At the ML-HSE06+SOC level, Ge0.4375Si0.5625/Al0.5Ga0.5As0.5P0.5 on a (110) Ge substrate (remark: this method failed a lab check) shows a conduction band discontinuity ΔEc (positive if higher in Al0.5Ga0.5As0.5P0.5) of 0.34 eV. At the ML-r²SCAN+rVV10 level, C12H14N2O4SZn [P-1] shows a mh* of 8.4 m_0. According to ML-PBEsol, Co4HoB4 [P42/nmc] has a resistivity ρ at 300 K of 71 μΩ·cm. At the ML-r²SCAN+rVV10 with HSE06 band edges level, a P6/mmm SrPd5(0001) contact to P63mc CdSe(10-10) (remark: this method failed a lab check) shows a Schottky barrier height for electrons of 0.09 eV. At the ML-r2SCAN level, CoSi on AlN(000-1) shows an interfacial energy of 2.45 J m⁻². At the ML-r²SCAN+rVV10 level, Pm-3m LaPb3(100)/Fm-3m ScAs(100) (remark: this method failed a lab check) shows a W_sep of 1.17 J m⁻². At the ML-r2SCAN level, the interface between Ti2Ga and α-Ga2O3(11-20) shows an interfacial energy of -2.75 J m⁻². According to ML-r2SCAN, a neutral iron-site vacancy (VFe) in Co3FeLaB [P6/mmm] (Fe-rich limit) has an energy of formation of 1.54 eV. According to ML-r²SCAN and r²SCAN+rVV10, TaTl3Te4 [I-43m] has an electronic dielectric constant of 9.4. According to ML-r2SCAN, Ta6Ti2V4ZnS12 [P21/m] has a shear elastic modulus of 73 GPa. At the ML-r2SCAN level, Li4GdAlV2In2O13 [R3] shows an effective mass of electrons of 5.4 m_0. At the ML-r²SCAN+rVV10 level, K2AcBiS4 [P2/m] shows a mh* of 1.35 m_0. At the ML-r²SCAN+rVV10 with HSE06 band edges level, the interface between Re(0001) and Ca-terminated orthorhombic perovskite-type CaZrO3(010) shows a Schottky barrier height for electrons of 1.76 eV. At the ML-r2SCAN level, Cu6PS5I [R3c] shows an effective mass of electrons of 0.42 m_0. At the ML-r²SCAN with HSE06 band edges level, a zinc-on-antimony antisite defect (ZnSb) in ZnSb2O4 [P42/mbc] (remark: further charges may be stable) shows an acceptor ionization energy (0/-) of 1.01 eV. At the ML-r2SCAN level, a PtV gate on a-Al2O3 (remark: a learned potential made the glass) shows an unrelaxed work of separation of 2.11 J m⁻². At the ML-r²SCAN with HSE06 band edges level, a niobium substitutional on hafnium (NbHf) in HfAg2F6 [P-62m] (remark: further charges may be stable) shows an acceptor ionization energy (0/-) of 4.06 eV. According to ML-r2SCAN, the GeTe2(111) surface [Pbca] has a valence band maximum below the vacuum level of 4.93 eV. According to ML-HSE06, AgAlH4 [Pna21] has an electronic dielectric constant of 4.75. At the ML-r²SCAN+U level, InTiO3 [P21/m] shows an estimated electronic band gap of 2.15 eV. At the ML-r²SCAN with HSE06's shift level, amorphous Ti0.64Zn0.26Mg0.1O1.64 (remark: a learned potential made the glass; this method failed a lab check) shows an estimated Tauc gap energy ET of 4.10 eV. At the ML-r2SCAN level, TaInO4 [I41/a] (remark: without LO-TO splitting) shows a highest Γ-point phonon frequency of 824 cm^-1. According to ML-r2SCAN, the PaInCa2O6(10-1) surface [P21/c] has an E_surf of 1.22 J m⁻². According to ML-HSE06, RuNi3MgLi3O8 [P2] has an estimated electronic band gap of 2.27 eV.